Within ML-r2SCAN meta-GGA, Cu8AuRh7O16 (P1) is found to have a predicted band gap of 0.3 eV.
Ba2AlScS5 (Cmc21) was studied in ML-HSE06 hybrid DFT, where its predicted band gap equals 2.9 eV.
Within ML-HSE06 hybrid DFT, Cr2TiS5 (C2/c) is found to have a predicted band gap of 0.9 eV.
The Ge–O antisite pair in Al4GeO4 (Cmc21) (charge: 0) was studied in ML-r2SCAN meta-GGA, where its energy to exchange two nearby atoms equals 4.5 eV.